Machine-learning estimates, not calculations

Compound	Method	Remark	Work of separation [J/m²]
Pnma Pt2Ge3(001) on Ibam Ti6Ge5(010)	ML-estimated r2SCAN+rVV10	-	2.92
cubic TbTe(100)/orthorhombic Nb$_2$C(201) stack	ML-estimated r2SCAN+rVV10	-	1.88
Pnma IrSi(011) on R3m Sb2TeSe2(0001)	ML-estimated r2SCAN+rVV10	this method failed a lab check: work of separation	0.62
film of Na(110) on W-terminated W$_2$B(001) (CuAl2 structure)	ML-estimated r2SCAN+rVV10	this method has passed no lab check, and failed one on pairs that react	1.65
cubic Co$_2$MnGa(100)/orthorhombic PtGe(001) stack	ML-estimated r2SCAN+rVV10	-	3.34
cubic Nb(110)/cubic NiAl(110) stack	ML-estimated r2SCAN+rVV10	-	3.93
trigonal ZrTe$_2$(0001)/cubic Pd$_3$Sn(110) stack	ML-estimated r2SCAN+rVV10	-	1.44
orthorhombic YFeO$_3$(110)/cubic K$_2$S(111) stack	ML-estimated r2SCAN+rVV10	-	1.22
cubic Ag(100)/cubic Cr(111) stack	ML-estimated r2SCAN+rVV10	-	2.59
tetragonal CoPt(001)/cubic ErMg(100) stack	ML-estimated r2SCAN+rVV10	-	4.4
Pnma ThSe2(101) on P42/mnm TiO2(100)	ML-estimated r2SCAN+rVV10	-	0.86
cubic ScAs(100)/tetragonal AlGaAs$_2$(100) [zincblende (110)] stack	ML-estimated r2SCAN+rVV10	this method failed a lab check: work of separation	1.05
monoclinic Nb$_2$Se(100)/cubic AlP(110) stack	ML-estimated r2SCAN+rVV10	this method failed a lab check: work of separation	1.12
Fm-3m TiC(100) on Pbcn V2C(010)	ML-estimated r2SCAN+rVV10	-	3.61
cubic PtIn$_2$(110)/hexagonal Nb$_2$GaC(10$\bar{1}$0) stack	ML-estimated r2SCAN+rVV10	-	1.7
Pm-3m ThRh3(100) on I4/mmm NbPd3(001)	ML-estimated r2SCAN+rVV10	-	6.85
film of Be(0001) on SiC(110) (zinc blende structure)	ML-estimated r2SCAN+rVV10	this method failed its lab check	2.7
trigonal IrGe$_4$(10$\bar{1}$1)/hexagonal VP(10$\bar{1}$0) stack	ML-estimated r2SCAN+rVV10	-	1.71
cubic Li(100)/cubic LuRh$_2$(100) stack	ML-estimated r2SCAN+rVV10	-	2.42
R-3m SrSn2As2(0001) on Fm-3m CeO2(111)	ML-estimated r2SCAN+rVV10	this method failed a lab check: work of separation	0.46
tetragonal MnAl(001)/monoclinic Y$_2$MoO$_6$(100) stack	ML-estimated r2SCAN+rVV10	this method failed a lab check: work of separation	2.08
hexagonal Ti$_5$Si$_3$(0001)/trigonal SrMg$_2$Sb$_2$(0001) stack	ML-estimated r2SCAN+rVV10	this method failed a lab check: work of separation	1.7
P42/mnm RuO2(101) on Fm-3m Ca(111)	ML-estimated r2SCAN+rVV10	-	3.8
tetragonal Ta$_5$Si$_3$(101)/orthorhombic Cu$_3$Sn(100) stack	ML-estimated r2SCAN+rVV10	-	3.15
Fm-3m Cu(110) on C2/c YNbO4(010)	ML-estimated r2SCAN+rVV10	this method failed a lab check: work of separation	0.95
Pnnm Pd2B(110) on P-6m2 WC(10-10)	ML-estimated r2SCAN+rVV10	-	2.45
TiSi$_2$(001) [Fddd]/cubic NiAl(111) stack	ML-estimated r2SCAN+rVV10	-	3.74
cubic Cu(100)/cubic Cs$_2$ZrCl$_6$(111) stack	ML-estimated r2SCAN+rVV10	this method failed a lab check: work of separation	0.32
rhombohedral Al$_2$O$_3$(0001)/tetragonal AgInS$_2$(110) stack	ML-estimated r2SCAN+rVV10	-	0.96
orthorhombic NiGe(001)/cubic HoMg(100) stack	ML-estimated r2SCAN+rVV10	-	2.98
Fm-3m InTe(111) on Fm-3m TaC(100)	ML-estimated r2SCAN+rVV10	-	0.96
monoclinic Cu$_2$SiS$_3$(010)/rhombohedral RbLuSe$_2$(10$\bar{1}$4) stack	ML-estimated r2SCAN+rVV10	-	0.54